Estimated by a model fitted to DFT

With surrogate r2SCAN, we obtain for Sn migration by the interstitial mechanism in AlAs (F-43m) (zinc-blende, charge 0) a migration enthalpy of 1.06 eV. Calculations on B atom at an interstitial site carrying total charge +1 in HfSiO4 (I41/amd) (zircon-type) with estimated HSE06 yield a long-range migration barrier of 1.24 eV.